Estimates, from a fitted model

Columns: ML-estimated atomic volume [Å³]; ML-estimated Debye temperature [K]; ML-estimated shear modulus [GPa]; ML-estimated elastic modulus E [GPa]; ML-estimated formation enthalpy [eV/atom]
BaIn4Si3Ga2O4, 19.12, 291, 37.2, 92, -1.23
Sn2GdON9H6S, 12.15, 310, 18.3, 46.4, -0.28
ScI2, 33.5, 153, 12.0, 31.0, -1.33
CeSiAu, 22.2, 250, 44.7, 117, -0.83
Eu3Fe2Si7, 18.16, 356, 59, 142, -0.55
Ce2Eu4Sn2O9 (P-4n2), 16.82, 297, 44.8, 112, -3.02
CoC14P2H16Se4O2, 12.70, 225, 5.5, 13.9, -0.09
LaBaF5, 15.81, 306, 30.4, 79, -4.31
Ho2ZnO4 (Pnma), 14.01, 388, 60, 157, -3.31
MnPbO3, 12.13, 327, 54, 130, -1.62
Ru2Pb2KC4Cl2O24, 16.35, 229, 12.3, 30.7, -0.96
H6RhC6IP2O2, 14.26, 219, 6.5, 15.9, -0.29
Ba3P6Na20Ti6O22, 16.30, 390, 29.3, 72, -2.24
Ga2Zn2Li2F10O, 10.83, 427, 36.9, 95, -2.85
RbLiS3O10, 14.31, 297, 12.7, 30.0, -1.77
La3Zn2Sb3O14, 13.04, 434, 65, 172, -2.54
GaKS2, 24.9, 249, 14.3, 37.4, -1.26
LiFeO4Si, 10.33, 639, 61, 154, -2.50
DyAl2Ge2, 20.6, 311, 37.9, 97, -0.50
CuC6O6B2H2, 11.82, 344, 13.3, 34.2, -0.91
Rb8La7Sn10, 38.9, 160, 13.2, 33.4, -0.54
AgNa5Si2S7 (C2/c), 22.0, 276, 14.0, 36.0, -1.13
InSrC4N7, 14.88, 304, 17.8, 46.0, -0.15
GaPd5P, 14.53, 328, 64, 180, -0.56